Machine-learning estimates, not calculations

At the ML-estimated DFT-HSE06 level, the (V_Hf + Niᵢ) complex in baddeleyite-type HfO₂ shows an E_b for V_Hf[2-] + Niᵢ[2+] → (V_Hf-Niᵢ)[0] (positive means attraction) of 4.2 eV.
According to ML-estimated DFT-HSE06, the (La_Si + Si_N) complex in β-Si₃N₄ has an E_b for La_Si[+] + Si_N[+] → (La_Si-Si_N)[2+] (positive means attraction) of 3.45 eV.
At the ML-predicted DFT-HSE06 level, Ge on Mo's site next to interstitial N in 2H-MoS2 [P63/mmc] shows an E_b for neutral pair from neutral constituents (positive means attraction) of 1.38 eV.
According to estimated DFT-HSE06, the (Mg_C + Naᵢ) complex in C [Fd-3m, #227] has an E_b for Mg_C[0] + Naᵢ[+] → (Mg_C-Naᵢ)[+] (positive means attraction) of 2.14 eV.
At the ML-DFT-HSE06 level, Mg on Sn's site next to Te on O's site in rutile SnO2 [P42/mnm] shows an E_b for neutral pair from neutral constituents (positive means attraction) of 3.04 eV.
At the ML-estimated DFT-HSE06 level, the (Crᵢ + Feᵢ) complex in h-BN [P6₃/mmc, #194] shows an E_b for neutral pair from neutral constituents (positive means attraction) of 1.98 eV.
According to ML-predicted DFT-HSE06, the (Hf_Zn + Znᵢ) complex in wurtzite ZnO has an E_b for Hf_Zn[2+] + Znᵢ[2+] → (Hf_Zn-Znᵢ)[4+] (positive means attraction) of -1.75 eV.
At the ML-predicted DFT-HSE06 level, the (As_Ga + Sb_Ga) complex in beta-Ga₂O₃ shows an E_b for As_Ga[0] + Sb_Ga[0] → (As_Ga-Sb_Ga)[0] (positive means attraction) of 0.25 eV.